Neural-network predictions (not first-principles results).

ML-DFT (r2SCAN) predicts that Sm3Y3Ga2Ir4 in P2/c, #13 (remark: without LO-TO splitting) has a top zone-centre optical mode of 214 cm⁻¹.

ML-r²SCAN with hybrid band edges gives GaN with an a-Sc0.6Pb0.4O1.7 overlayer (remark: a learned potential made the glass; this method failed a lab check) a conduction band offset ΔEc (positive if lower in the semiconductor) of 0.75 eV.

ML-r²SCAN+rVV10 gives Bi(0001) on HfSi2(101) (C49 structure) (remark: this method failed a lab check) a work of separation (WoS) of 0.80 J m⁻².

ML-r²SCAN+rVV10 gives Si0.76Zr0.24O0.819N0.787 glass (remark: a learned potential made the glass) a density (d) of 3.46 g/cm^3.

ML-r²SCAN+rVV10 gives YMg4S3 in Pm a bulk modulus B of 55 GPa.

ML-hybrid DFT (HSE06) gives MgCd5InAsSe6 in P21 an estimated band gap of 1.53 eV.

ML-DFT (r2SCAN) predicts that the SrCaZrTe4 (10-1) surface in P2/m, #10 has a surface energy σ of 0.29 J m⁻².

ML-r²SCAN+rVV10 gives a dilute Zr impurity in elemental bismuth (Bi) in R-3m, #166 a heat of solution with respect to the pure elemental solute of 0.82 eV.

ML-DFT (r2SCAN) predicts that Mg2Co3Cu in Pbca, #61 has a ΔHf of 0.05 eV per atom.

an ML model of the study of a defect (r²SCAN, against HSE06's band edges) predicts that an interstitial H atom (H_i) in ScGa3O6 in P-1, #2 (remark: further charges may be stable) has an energy of formation of the defect with the Fermi energy at the gap centre, in the growth limit that favours it of 0.13 eV.

ML-HSE06 with spin-orbit coupling where it matters, averaged at 300 K, over all directions predicts that Na3ScNp2S6 in Pca21 has a ⟨mh*⟩ (HSE06) of 1.40 m_e.

ML-DFT (r2SCAN) predicts that VSbPPt9 in I4mm, #107 has a plasma frequency of 3.02 eV.

ML-DFT (r2SCAN) gives Mo3Ba on amorphous HfO2 (remark: a learned potential made the glass) an unrelaxed W_sep of 2.20 J m⁻².

ML-DFT (r2SCAN) predicts that GaZnAs3 in Pnma, #62 has an average electron effective mass of 0.241 m_e.

ML-DFT (r2SCAN) predicts that Re3Si on amorphous Al2O3 (remark: a learned potential made the glass; this method failed a lab check) has a gate electrode EWF of 4.30 eV.

ML-DFT (r2SCAN) predicts that CaRu2Ga3 in Cmcm, #63 has a plasma frequency of 3.46 eV.